# Approximate values from a learned model

* film of Ni(111) on BaO-terminated cubic perovskite-structured BaTiO₃(001): ML-r²SCAN+rVV10 (remark: this method failed a lab check) work of separation 0.77 J m-2
* TiAl(101) on Ni2Si(210) (Co2Si structure): ML-r²SCAN+rVV10 (remark: this method failed a lab check) work of separation 3.83 J m-2
* film of Nb(110) on rock salt-structured TaC(110): ML-r²SCAN+rVV10 (remark: this method failed a lab check) work of separation 5.13 J m-2
* film of Cd(0001) on orthorhombic perovskite-structured LaScO₃(010): ML-r²SCAN+rVV10 (remark: this method failed a lab check) work of separation 1.19 J m-2
* AgMg(110) on AlF3(01−12) (rhombohedral trifluoride structure): ML-r²SCAN+rVV10 (remark: this method failed a lab check) work of separation 0.69 J m-2
* film of Ni(111) on CuAl2-structured W₂B(101): ML-r²SCAN+rVV10 (remark: this method failed a lab check) work of separation 4.98 J m-2
* Rh(111) on NiSi2(110) (fluorite structure): ML-r²SCAN+rVV10 (remark: this method failed a lab check) work of separation 4.61 J m-2
* film of CuZn(110) on orthorhombic perovskite-structured LaGaO₃(120): ML-r²SCAN+rVV10 (remark: this method failed a lab check) work of separation 1.01 J m-2